Estimates, from a fitted model

ML-estimated Debye temperature θ_D [K]
NiMn2P2 | 450
NbAl2Pd5 | 300
SmIn6Ru4 | 270
TbO₃ (terbium oxide) (Pm3̄m) | 360